Pt(001) deposited on wolframite-structured InTaO$_{4}$(010) was studied in ML-r2SCAN+rVV10 (remark: this method failed a lab check), where its contact angle equals 115 degrees.
Ni2HfZrS6 (R3m) was studied in ML-r2SCAN+rVV10, where its states at Fermi level equals 0.193 per eV per atom.
Interstitial H in Te (P3121) was studied in ML-r2SCAN+rVV10, against HSE06's band edges, where its defect's deepest level, from the nearer band edge equals 0.175 eV.
Within ML-DFT (r2SCAN), monoclinic BaNi$_{2}$BiF$_{9}$ (C2/m) is found to have a gap slope with pressure of 5 meV/GPa.
Within ML-DFT (r2SCAN), hexagonal BaSr$_{2}$Be$_{6}$Ga$_{3}$As$_{9}$ (P6$_{3}$) is found to have a net moment of 0.000 μB per atom.
monoclinic C$_{12}$H$_{6}$N$_{4}$O$_{2}$Re$_{2}$ (P2$_{1}$/c) was studied in ML-r2SCAN+rVV10, where its hole density of states mass equals 7.1 m_e.
Within ML-DFT (r2SCAN), LaBi2As3O12 (P2) is found to have a cohesive energy of 4.60 eV/atom.
TbTiSn (P4/nmm) was studied in ML-DFT (r2SCAN), where its elastic constant (C13) equals 43 GPa.
rhombohedral Na$_{3}$Tl$_{3}$PdO$_{8}$ (R$\bar{3}$m) was studied in ML-DFT (r2SCAN), where its electron mass (in the ab plane) equals 0.39 m_e.
monoclinic silver bismuthate (C2/m) was studied in ML-DFT (r2SCAN), where its vibrational free energy (50 K) equals 50.2 meV/atom.
monoclinic ordered FeGa$_{2.5}$Al$_{0.5}$ (P2$_{1}$) was studied in ML-DFT (r2SCAN), where its vibrational free energy (200 K) equals 14.6 meV/atom.
Within ML-r2SCAN+rVV10 shifted to the HSE06 gap, Cs2Rb3NaI6 (C2/m) is found to have a direct absorption at 589 nm of 0.0 per μm.